Rough figures, taken from calculations and perturbed at random

Formula  Space group  System  Functional  Result
polar orthorhombic HfO2  -  vacancy on the O sublattice adjacent to Zr at a site normally held by Hf  approximate HSE06  binding energy with the Fermi level at the host's own trapped hole's level -0.03 eV
HfSiO4  I41/amd  P_Si-H_i complex  approximate HSE06  energy of the +2/0 transition below the conduction band bottom 2.96 eV
SiC  P63mc  boron migration by the interstitial mechanism, 4H, charge +3  approximate r2SCAN  long-range migration barrier (within the (0 0 1) plane) 1.52 eV
α-GaN  -  Be interstitial beside substitutional Fe on the Ga sublattice  approximate HSE06  defect-pair binding energy for Fe_Ga(-1) + Be_i(+2) → Fe_Ga–Be_i(+1) 1.96 eV